Output of a DFT surrogate for materials that may not exist (not first-principles results):

## WB/AlGaN2(10-10) Schottky junction
ML-r²SCAN with HSE06 band edges results
remark: this method failed a lab check
φ_Bn: 1.75 eV

## W5Si3/Si(001) Schottky junction, with segregated Sb
ML-r²SCAN with HSE06 band edges results
remark: this method failed a lab check
φ_Bn: 0.49 eV

## Ru2B3/AlP(110) Schottky junction
ML-r²SCAN with HSE06 band edges results
remark: this method failed a lab check
φ_Bn: 0.63 eV

## ScSe/Ge(110) Schottky junction
ML-r²SCAN with HSE06 band edges results
remark: this method failed a lab check
φ_Bn: 0.70 eV

## InP3/AlGaN2(0001) Schottky junction
ML-r²SCAN with HSE06 band edges results
remark: this method failed a lab check
φ_Bn: 1.28 eV

## AuGa/6H-SiC(000-1) Schottky junction
ML-r²SCAN with HSE06 band edges results
remark: this method failed a lab check
φ_Bn: 2.07 eV

## V3Ge/Si(111) Schottky junction, with segregated Ti
ML-r²SCAN with HSE06 band edges results
remark: this method failed a lab check
φ_Bn: 0.36 eV

## La3Sn7 on In2AsP(001)
ML-r²SCAN with HSE06 band edges results
remark: this method failed a lab check
φ_Bn: -0.34 eV

## Ni2Ge/Si(111) Schottky junction, with segregated S
ML-r²SCAN with HSE06 band edges results
remark: this method failed a lab check
φ_Bn: 0.38 eV

## PdSn4/ZnO(10-10) Schottky junction
ML-r²SCAN with HSE06 band edges results
remark: this method failed a lab check
φ_Bn: -0.06 eV

## W/3C-SiC(001) Schottky junction
ML-r²SCAN with HSE06 band edges results
remark: this method failed a lab check
φ_Bn: 0.53 eV

## VSb2 on InGaAs2(001)
ML-r²SCAN with HSE06 band edges results
remark: this method failed a lab check
φ_Bn: 0.02 eV